Machine-learning estimates, not calculations

* wurtzite GaN in P63mc, Co_i-N_i pair: ML-estimated HSE06 binding energy of the complex formed via Co_i(+2) + N_i(+1) → Co_i–N_i(+3) -0.3 eV
* monoclinic HfO2, V_O-Cu_i pair: ML-estimated HSE06 energy lowering upon pairing, v_O(0) + Cu_i(0) → v_O–Cu_i(0) 1.71 eV